Rough figures, taken from calculations and perturbed at random.

If you need the segregation energy (from the interior of Si0.5Ge0.5) for the Si0.5Ge0.5/Ge(001) heterojunction with an interfacial Ge or Si atom replaced by Pb (0.78×10¹⁴ per cm²) (remark: the alloy is an ordered stand-in), approximate r²SCAN gives -0.06 eV.
In this work, the segregation energy (from the interior of GaAs) for interstitial Cu at the Al0.5Ga0.5As/GaAs(001) interface (0.78×10¹⁴ per cm²) at the approximate r²SCAN level is -0.2 eV.
The value we adopt for the approximate HSE segregation energy (from the interior of GaAs) of interstitial H at the In0.5Ga0.5P/GaAs(001) interface (1.56×10¹⁴ per cm²) is about -0.19 eV.
The approximate r²SCAN result for the segregation energy (from the interior of Si) of S substituting for Ge or Si at the Ge/Si(110) heterointerface (0.8×10¹⁴ per cm²) is about -0.2 eV.
For interstitial F at the Al0.25Ga0.75N/GaN(0001) interface (2.85×10¹⁴ per cm²), the segregation energy (from the interior of GaN) at the approximate r²SCAN level of theory is -0.15 eV.
Going by approximate r²SCAN, the segregation energy (from the interior of Si0.25Ge0.75) for Ga in place of Ge or Si at the interface of Ge on Si0.25Ge0.75(001) (1.59×10¹⁴ per cm²) (remark: the alloy is an ordered stand-in) should be -0.10 eV.
Property: segregation energy (from the interior of In0.25Ga0.75N); system: C substituting for N at the In0.25Ga0.75N/GaN(0001) heterointerface (2.85×10¹⁴ per cm²); approximate r²SCAN value: about 0.0 eV.
